## silver gallium selenide (I-42d, no. 122), pair of Ag_Ga and Ga_Ag antisite defects, charge: 0
ML-r2SCAN results
E_f (close antisite pair): 1.5 eV

## Mn2MgSb2 (P-3m1, no. 164), pair of Mn_Mg and Mg_Mn antisite defects, charge: 0
ML-r2SCAN+rVV10 results
E_f (close antisite pair): 0.7 eV

## RaYbCuS3 (Cmcm), Yb and S on each other's sites, charge: 0
ML-r2SCAN+rVV10 results
E_f (close antisite pair): 5.4 eV

## LaNbCo2 (Fm-3m, no. 225), pair of La_Nb and Nb_La antisite defects, charge: 0
ML-r2SCAN results
E_f (close antisite pair): 1.2 eV

## ZnPt5P (P4/mmm), Zn and Pt on each other's sites, charge: 0
ML-r2SCAN results
E_f (close antisite pair): 1.6 eV

## GaCu2NiLa (Imm2, no. 44), pair of La_Ni and Ni_La antisite defects, charge: 0
ML-r2SCAN results
E_f (close antisite pair): 2.9 eV

## hafnium carbide (P-6m2, no. 187), pair of C_Hf and Hf_C antisite defects, charge: 0
ML-r2SCAN results
E_f (close antisite pair): 14.5 eV

## Sc3Hf3FeTe2 (Amm2), Hf and Sc on each other's sites, charge: 0
ML-r2SCAN results
E_f (close antisite pair): 0.6 eV

## C3Pd4Ge (Pmmm, no. 47), pair of Ge_C and C_Ge antisite defects, charge: 0
ML-r2SCAN results
E_f (close antisite pair): 2.1 eV

## RhNiB (F-43m, no. 216), pair of Ni_Rh and Rh_Ni antisite defects, charge: 0
ML-r2SCAN results
E_f (close antisite pair): 0.1 eV

## PtNi2S4 (Fd-3m, no. 227), pair of Pt_Ni and Ni_Pt antisite defects, charge: 0
ML-r2SCAN results
E_f (close antisite pair): 0.8 eV

## Co6CaGe6 (P6/mmm, no. 191), pair of Ge_Co and Co_Ge antisite defects, charge: 0
ML-r2SCAN results
E_f (close antisite pair): 2.2 eV

## Cu2CdSnSeS3 (Cm), Cd and Cu on each other's sites, charge: 0
ML-r2SCAN results
E_f (close antisite pair): 0.2 eV

## TiFe2As (Fm-3m, no. 225), pair of Fe_Ti and Ti_Fe antisite defects, charge: 0
ML-r2SCAN results
E_f (close antisite pair): 1.5 eV

## Nd2ZnSi3 (Imm2), Nd and Si on each other's sites, charge: 0
ML-r2SCAN results
E_f (close antisite pair): 4.5 eV

## Sb4As2Se3 (P-3m1, no. 164), pair of Sb_As and As_Sb antisite defects, charge: 0
ML-r2SCAN results
E_f (close antisite pair): 0.0 eV

## titanium monoantimonide (P-6m2, no. 187), pair of Ti_Sb and Sb_Ti antisite defects, charge: 0
ML-r2SCAN results
E_f (close antisite pair): 4.3 eV

## Co3Rh4Nb2 (C2/m, no. 12), pair of Rh_Co and Co_Rh antisite defects, charge: 0
ML-r2SCAN results
E_f (close antisite pair): 0.0 eV

## Zr6FeAl2 (P-62m), Zr and Al on each other's sites, charge: 0
ML-r2SCAN results
E_f (close antisite pair): 1.4 eV

## Ga9Au2Ho3 (Immm, no. 71), pair of Ga_Au and Au_Ga antisite defects, charge: 0
ML-r2SCAN results
E_f (close antisite pair): 0.1 eV

## Zn4MgSc3 (I4/mmm, no. 139), pair of Sc_Zn and Zn_Sc antisite defects, charge: 0
ML-r2SCAN results
E_f (close antisite pair): 1.7 eV

## Al2CoSe4 (P-42m, no. 111), pair of Se_Al and Al_Se antisite defects, charge: 0
ML-r2SCAN+rVV10 results
E_f (close antisite pair): 4.6 eV

## Ca3SbAs (Cmce, no. 64), pair of Ca_Sb and Sb_Ca antisite defects, charge: 0
ML-r2SCAN+rVV10 results
E_f (close antisite pair): 5.4 eV

## TiAlN2 (P4/mmm, no. 123), pair of Al_Ti and Ti_Al antisite defects, charge: 0
ML-r2SCAN results
E_f (close antisite pair): -1.1 eV